GaZr3S3 (Imm2, #44), (112) surface plane | ML-r²SCAN | work function φ: 3.66 eV
Sb3AsO6 (P21/m, #11) | ML-r²SCAN+rVV10 | average electron effective mass: 0.94 m_0
Na2CaSbH (P4/mmm, #123), for T = 300 K | ML-r²SCAN | isotopically pure κph: 2.62 W m⁻¹ K⁻¹
Ag3Ge5PS10 (P21/c), S on P's site | ML-r²SCAN with HSE06 band edges (remark: further charges may be stable) | (0/-1) CTL above the VBM: 1.26 eV
CrAsO3 (C2/m), at 300 K | ML-r²SCAN+rVV10 | isotopically pure κph: 10.7 W m⁻¹ K⁻¹
Bi4Ge3O12(110) with a Ti3O(0001) overlayer | ML-r²SCAN+rVV10 with HSE06 band edges (remark: this method failed a lab check) | electron Schottky barrier: 1.66 eV
Sc24Ge5CO48 (P2/m, #10), (201) surface plane | ML-r²SCAN | valence band maximum below the vacuum level: 6.50 eV
YHf2Zr10C8O8 (R-3m, #166) | ML-r²SCAN+U | unscreened plasma frequency: 3.00 eV
melt-quenched amorphous H40W28Cu20Si12 (2.296 g/cm3) | ML-r²SCAN (remark: a learned potential made the glass) | low-frequency dielectric constant: 15.8
Cd3ZnSe4 (P-43m, #215), La_{Zn} center | ML-HSE (remark: further charges may be stable) | (+1/0) CTL above the VBM: 1.70 eV
HfRh–c-BN(001) interface | ML-r²SCAN | energy per unit interface area: 2.68 J m⁻²
Zn2Si2SbAs3 (C2), P on Si's site | ML-r²SCAN with HSE06 band edges (remark: further charges may be stable) | (+1/0) CTL above the VBM: 1.05 eV